Estimates from a network trained on simulations for possibly hypothetical materials:

Re in the Ti matrix (T = 550 K) by ML-DFT (r2SCAN) → grain boundary segregation free energy -0.44 eV
glassy Zn-doped SrO (15 cation % Zn) by ML-DFT (r2SCAN) (remark: a learned potential made the glass) → static k value 13.7
A15 W, dilute La impurity by ML-DFT (r2SCAN) → solution energy referenced to the solute's elemental chemical potential 5.23 eV
Zn(BrO3)2·Tl2O (space group C2/c, monoclinic) by ML-DFT (r2SCAN) → effective mass of holes 2.87 m₀
InVTeO6 (space group P-31c, trigonal) by ML-hybrid DFT (HSE06) → high-frequency relative permittivity 4.68
KCa2MnW4O16 (space group C2, monoclinic) by ML-r2SCAN, without spin-orbit coupling, over all directions → m_e* 10.3 m₀
Sn4IrPd2Ru (space group Cmmm, orthorhombic) by ML-DFT (r2SCAN) → unscreened plasma frequency 4.84 eV
Cs3Sb8As4Br3O18 (space group I-4, tetragonal) by ML-r2SCAN+rVV10, averaged at 300 K → average hole effective mass 4.7 m₀
(0001) MgSc2HfSe6 surface (space group R3, rhombohedral) by ML-r2SCAN+rVV10 → valence band maximum below the vacuum level 6.50 eV
BaPd5Bi3 (space group Cmcm, orthorhombic) by ML-DFT (r2SCAN) → unscreened plasma frequency 2.91 eV
W2Si3P6Se (space group P3m1), P vacancy by ML-hybrid DFT (HSE06) (remark: further charges may be stable) → acceptor ionization energy (0/−) 0.63 eV
Sn4Rh2AuGa (space group R-3m, rhombohedral) by ML-DFT (r2SCAN) → unscreened plasma frequency 5.43 eV